Surrogate-model predictions

bismuth(0001) on a magnesium carbonate (101̄4) substrate; ML-predicted r²SCAN+rVV10 (remark: this method failed a lab check: a work of adhesion's change between two substrates); separation work: 0.26 J m⁻²
thallium(101̄1) grown on yttrium orthovanadate (100); ML-predicted r²SCAN+rVV10 (remark: this method failed a lab check: work of separation); ideal work of separation (W_sep): 0.48 J m⁻²
rhodium(001) on a polar orthorhombic hafnia-type zirconia(110) substrate; ML-predicted r²SCAN+rVV10 (remark: this method failed a lab check: a work of adhesion's change between two substrates); separation work: 1.82 J m⁻²
TiRe(110) grown on Ti₂InN(0001); ML-predicted r²SCAN+rVV10; ideal work of separation (W_sep): 5.21 J m⁻²
RuIn₃(101) grown on barium ditelluride (112); ML-predicted r²SCAN+rVV10; ideal work of separation (W_sep): 1.31 J m⁻²
Cmce Ga(111) on Pm-3m PdCu3(110); ML-predicted r²SCAN+rVV10; ideal work of separation (W_sep): 3.19 J m⁻²
Fd-3m TiW(100) [bcc (100)] on P63/mmc Ti3Al(10-10); ML-predicted r²SCAN+rVV10; ideal work of separation (W_sep): 3.98 J m⁻²
cobalt disilicide (110) grown on diyttrium carbide (101̄4); ML-predicted r²SCAN+rVV10; ideal work of separation (W_sep): 2.72 J m⁻²
zirconium dodecaboride (100) grown on Pm(0001); ML-predicted r²SCAN+rVV10; ideal work of separation (W_sep): 3.55 J m⁻²
TmMg(110) grown on distrontium silicide (100); ML-predicted r²SCAN+rVV10 (remark: this method failed a lab check: work of separation); ideal work of separation (W_sep): 1.15 J m⁻²
Cmcm YSi(001) on Pnma Ca2SiO4(010); ML-predicted r²SCAN+rVV10 (remark: this method failed a lab check: work of separation); ideal work of separation (W_sep): 1.41 J m⁻²
iridium(100) grown on CoSn(101̄0); ML-predicted r²SCAN+rVV10; ideal work of separation (W_sep): 4.69 J m⁻²